Machine-learning estimates, not calculations

TiAl(101) on top of tetragonal MoO2(001); ML-predicted r2SCAN+rVV10; interface separation energy 3.2 J/m2
TiRe(110) on top of Nb3B2(100); ML-predicted r2SCAN+rVV10; interface separation energy 5.2 J/m2
P-3m1 PtSe2(0001) on Fm-3m HoS(100); ML-predicted r2SCAN+rVV10; interface separation energy 1.2 J/m2
R-3m HgIn(10-14) on P63mc ZnS(10-10) [4H polytype]; ML-predicted r2SCAN+rVV10 (remark: this method failed a lab check: work of separation); interface separation energy 0.8 J/m2
NbIr(101) on top of In6S7(001); ML-predicted r2SCAN+rVV10 (remark: this method failed a lab check: work of separation); interface separation energy 2.4 J/m2
CuAlSe2(110) on top of PbI2(0001) [4H polytype]; ML-predicted r2SCAN+rVV10; interface separation energy 0.2 J/m2
Li(110) on top of SrGa4(112); ML-predicted r2SCAN+rVV10; interface separation energy 1.4 J/m2
rhombohedral Ga2O3(10-11) on top of CdCN2(01-12); ML-predicted r2SCAN+rVV10; interface separation energy 1.1 J/m2
Bi2MgO6(100) on top of AlF3(01-12); ML-predicted r2SCAN+rVV10; interface separation energy 1.7 J/m2
Pt(111)/MoN(10−10); ML-predicted r2SCAN+rVV10 (remark: this method has passed no lab check, and failed one on pairs that react); work of interfacial separation per unit area 2.7 J/m2
Tc(10-10) on top of CdP2(100); ML-predicted r2SCAN+rVV10 (remark: this method failed a lab check: work of separation); interface separation energy 2.1 J/m2
P63/mmc Ti2AlN(0001) on P6/mmm NbB2(10-11); ML-predicted r2SCAN+rVV10; interface separation energy 4.6 J/m2
Sn(100) on top of PbS(100); ML-predicted r2SCAN+rVV10 (remark: this method failed a lab check: work of separation); interface separation energy 0.5 J/m2
P-6m2 WC(10-10) on Fm-3m ScB12(110); ML-predicted r2SCAN+rVV10; interface separation energy 4.3 J/m2
Ca(111) on top of Rb2PtS2(011); ML-predicted r2SCAN+rVV10 (remark: this method failed a lab check: work of separation); interface separation energy 0.6 J/m2
Cs2PtCl6(110) on top of CdBr2(0001); ML-predicted r2SCAN+rVV10; interface separation energy 0.1 J/m2
Al(111)/Hf-ended SrHfO3(010); ML-predicted r2SCAN+rVV10 (remark: this method failed a lab check: a work of adhesion's change between two substrates); work of interfacial separation per unit area 1.2 J/m2
WTe2(001) on top of Nb6C5(11-1); ML-predicted r2SCAN+rVV10; interface separation energy 1.4 J/m2
Cr2AlC(0001) on top of Nb3B2(110); ML-predicted r2SCAN+rVV10; interface separation energy 5.2 J/m2
Pd7Se4(010) on top of LiPd(0001); ML-predicted r2SCAN+rVV10; interface separation energy 2.5 J/m2
LaAsTe(001) on top of AlSb(111)B; ML-predicted r2SCAN+rVV10; interface separation energy 1.2 J/m2
HoRh(111) on top of AgCuS(110); ML-predicted r2SCAN+rVV10 (remark: this method failed a lab check: work of separation); interface separation energy 2.8 J/m2
CoSi(110) on top of K2S(111); ML-predicted r2SCAN+rVV10 (remark: this method failed a lab check: work of separation); interface separation energy 0.6 J/m2
P21/m HfTe3(001) on Pna21 BiInO3(110); ML-predicted r2SCAN+rVV10 (remark: this method failed a lab check: work of separation); interface separation energy 0.3 J/m2